Neural-network predictions for materials that may not exist.

TiPd2Si2 [I4/mmm], Pd and Si on each other's sites, charge: 0
functional: ML-r²SCAN
formation energy of a close antisite pair: 1.60 eV